Surrogate-model predictions

4H-SiC, single S atom replacing C adjacent to Se on the C sublattice / ML-HSE06 / charge-neutral pair binding energy 0.22 eV
wurtzite GaN [P63mc], nearest-neighbor pair of Sc replacing a Ga atom and substitutional P on the Ga sublattice / estimated HSE06 / binding energy with pair and constituents neutral 0.42 eV
bulk 2H-WSe2, magnesium atom occupying a tungsten site next to the tungsten vacancy / surrogate HSE06 / charge-conserving binding energy for Mg_W(0) + v_W(0) → Mg_W–v_W(0) 1.98 eV
rutile SnO2 [P42/mnm], P atom occupying a Sn site next to a Zn_Sn substitution / ML-HSE06 / association energy for P_Sn(+1) + Zn_Sn(-2) → P_Sn–Zn_Sn(-1) 1.23 eV
silicon, substitutional Ag on the Si site directly beside Al substituting for Si / ML-predicted HSE06 / binding energy (positive if they attract) (between neutral defects) 1.37 eV
ZB GaAs, complex of substitutional B on the Ga sublattice and W at a Ga site / surrogate HSE06 / binding energy with the Fermi level at mid-gap 0.05 eV
zinc-blende ZnSe, extra, interstitial H atom next to a K interstitial / ML-HSE06 / complex binding energy for total charge +2 -0.22 eV
β-Ga2O3 [C2/m], complex of Br at an O site and Mg on the Ga site / ML-estimated HSE06 (remark: shallow levels aren't counted) / ε(+1/0) referenced to the valence band edge 0.57 eV